| Formula | Theory | Remark | Interfacial work of separation [J m⁻²] |
|---|---|---|---|
| RbAu(110) with an AgSbF6(100) overlayer | ML-r2SCAN+rVV10 | this method failed a lab check | 0.97 |
| cubic CdSe(110) with a RbSmS2(10-14) overlayer | ML-r2SCAN+rVV10 | this method failed a lab check | 0.51 |
| PbSe(110) with an Au(111) overlayer | ML-r2SCAN+rVV10 | this method failed a lab check | 0.96 |
| Ca2Al2O5(010) with a CdSnP2(110) overlayer | ML-r2SCAN+rVV10 | this method failed a lab check | 1.29 |
| ZrIr3(100) with an Al4CO4(010) overlayer | ML-r2SCAN+rVV10 | this method failed a lab check | 2.34 |
| TiNb3O6(11-20) with a Ho2O2Se(0001) overlayer | ML-r2SCAN+rVV10 | this method failed a lab check | 1.23 |
| MgTe(10-10) with a V2MoO8(010) overlayer | ML-r2SCAN+rVV10 | this method failed a lab check | 1.14 |
| RbBr(100) with a Ga2Te5(101) overlayer | ML-r2SCAN+rVV10 | this method failed a lab check | 0.22 |
| orthorhombic CsPbBr3(010) with a MnIr(110) overlayer | ML-r2SCAN+rVV10 | this method failed a lab check | 1.30 |
| LaSF(001) with a CoGe2(201) overlayer | ML-r2SCAN+rVV10 | this method failed a lab check | 0.83 |
| ZnSe(110) with a MnAl(201) overlayer | ML-r2SCAN+rVV10 | this method failed a lab check | 1.21 |
| P63/mmc Zr(0001) on Im-3m Mo(110), fit 3 | ML-r2SCAN+rVV10 | this method failed a lab check | 4.66 |
| SrS2(112) with a ThCl4(100) overlayer, lattice match 4 | ML-r2SCAN+rVV10 | this method failed a lab check | 0.57 |
| InPS4(100) with a VFeSb(110) overlayer | ML-r2SCAN+rVV10 | this method failed a lab check | 1.66 |
| Fd-3m TiW(100) [bcc (100)] on C2/m Al2O3(100) | ML-r2SCAN+rVV10 | this method failed a lab check | 1.19 |
| CuInS2(101) with a LaOF(100) overlayer | ML-r2SCAN+rVV10 | this method failed a lab check | 0.82 |
| Fd-3m PrPt2(111) on R-3m Sb(0001) | ML-r2SCAN+rVV10 | this method failed a lab check | 1.88 |
| As2S3(010) with a LiF(100) overlayer | ML-r2SCAN+rVV10 | this method failed a lab check | 0.24 |
| Si(110) with a La4O4Se3(110) overlayer, lattice match 3 | ML-r2SCAN+rVV10 | this method failed a lab check | 1.74 |
| MgF2(110) with an OsP2(101) overlayer | ML-r2SCAN+rVV10 | this method failed a lab check | 0.53 |
| rhombohedral Al2O3(0001) with an AlP(110) overlayer | ML-r2SCAN+rVV10 | this method failed a lab check | 1.05 |
| F-43m BeTe(110) on Pnma TiSi(110), fit 2 | ML-r2SCAN+rVV10 | this method failed a lab check | 1.06 |
| GeSe(100) with a ZrIr3(111) overlayer | ML-r2SCAN+rVV10 | this method failed a lab check | 2.17 |
| R-3m RbHoO2(0001) on Fm-3m MgO(100) | ML-r2SCAN+rVV10 | this method failed a lab check | 0.15 |